Machine-learning estimates, not calculations

- InGaSb2(001) [zincblende (100)]/Ar(111) interface: estimated r2SCAN+rVV10 work of separation 0.14 J/m²
- ZrTe(10-11)/DyCl3(021) interface: estimated r2SCAN+rVV10 (remark: this method failed a lab check: work of separation) work of separation 0.99 J/m²
- hexagonal MoS2(0001)/YScO3(001) interface: estimated r2SCAN+rVV10 work of separation 0.5 J/m²
- TiGe2(111)/Sn(110) interface: estimated r2SCAN+rVV10 work of separation 1.58 J/m²
- YRh2(100)/MoSi2(110) interface: estimated r2SCAN+rVV10 work of separation 3.6 J/m²
- Sb(01-15)/ε-GaSe(0001) interface: estimated r2SCAN+rVV10 (remark: this method failed a lab check: work of separation) work of separation 0.18 J/m²
- YPt2(111)/cubic HfO2(111) interface: estimated r2SCAN+rVV10 (remark: this method failed a lab check: work of separation) work of separation 1.58 J/m²
- BaZrO3(100)/CaNb2O4(100) interface: estimated r2SCAN+rVV10 work of separation 1.29 J/m²
- Hf5Si3(10-10)/Ru7B3(11-20) interface: estimated r2SCAN+rVV10 work of separation 5.46 J/m²
- RuAl(110) coating on HfSi(111): estimated r2SCAN+rVV10 (remark: this method has passed no lab check, and failed one on pairs that react) work of separation 3.67 J/m²
- Nb3Pt(110)/YPd3(111) interface: estimated r2SCAN+rVV10 work of separation 3.64 J/m²
- Mn5Ge3(10-10)/HfIr3(111) interface: estimated r2SCAN+rVV10 work of separation 3.72 J/m²
- ScPt3(111)/trigonal SiO2(10-10) interface: estimated r2SCAN+rVV10 (remark: this method failed a lab check: work of separation) work of separation 2.84 J/m²
- Fe(111)/Li2S(111) interface: estimated r2SCAN+rVV10 (remark: this method failed a lab check: work of separation) work of separation 1.57 J/m²
- HgF2(111)/Sr3Ti2O7(001) interface: estimated r2SCAN+rVV10 work of separation 0.95 J/m²
- Y5Ge3(0001)/TiRu(111) interface: estimated r2SCAN+rVV10 work of separation 3.46 J/m²
- Pm-3m ScPd3(100) on P63/mcm Zr5Al3C(10-10): estimated r2SCAN+rVV10 work of separation 4.18 J/m²
- TlAlF4(001)/rhombohedral Ga2O3(01-12) interface: estimated r2SCAN+rVV10 work of separation 0.52 J/m²
- YPt2(111)/YMg(110) interface: estimated r2SCAN+rVV10 work of separation 3.35 J/m²
- PtSi(101)/NbP(001) interface: estimated r2SCAN+rVV10 work of separation 3.94 J/m²
- Bi2OS2(001)/MgBr2(0001) interface: estimated r2SCAN+rVV10 work of separation 0.23 J/m²
- Pnma IrSi(010) on Fm-3m Li2S(110): estimated r2SCAN+rVV10 (remark: this method failed a lab check: work of separation) work of separation 1.04 J/m²
- SrMg2Sb2(0001)/NaErS2(0001) interface: estimated r2SCAN+rVV10 work of separation 0.64 J/m²
- CoSi(111)/Al(111) interface: estimated r2SCAN+rVV10 work of separation 3.58 J/m²
- Pm-3m BaMoO3(111) on P4/nmm PbClF(001): estimated r2SCAN+rVV10 (remark: this method failed a lab check: work of separation) work of separation 1.14 J/m²
- bcc W(110)/Ir4Si5(001) interface: estimated r2SCAN+rVV10 work of separation 4.35 J/m²
- C2/c ZrMo2O8(20-1) on P63/m Si3N4(0001): estimated r2SCAN+rVV10 work of separation 2.77 J/m²
- Rb2S3(100)/Sc2Se3(001) interface: estimated r2SCAN+rVV10 work of separation 0.77 J/m²
- Ce(111) on SnO2(101) (rutile structure): estimated r2SCAN+rVV10 (remark: this method failed a lab check: a work of adhesion's change between two substrates) work of separation 5.94 J/m²
- Cmcm ZrGe2(010) on P63/mmc Ti3SiC2(0001): estimated r2SCAN+rVV10 work of separation 4.84 J/m²
- Tl(0001) coating on WO3(001): estimated r2SCAN+rVV10 (remark: this method failed a lab check: a work of adhesion's change between two substrates) work of separation 0.67 J/m²
- Os(10-11)/YN(100) interface: estimated r2SCAN+rVV10 (remark: this method failed a lab check: work of separation) work of separation 2.21 J/m²